# Estimates from a network trained on simulations for possibly hypothetical materials (not simulated directly)

With ML-r2SCAN, we obtain for melt-quenched amorphous GeSiSe (atomic ratio Ge:Si:Se = 11:31:58) (remark: a learned potential made the glass) a static k value of 8.2.
With ML-r2SCAN, we obtain for Ti3Ga2C2 (R-3m) (remark: without LO-TO splitting) a top zone-centre optical mode of 661 cm-1.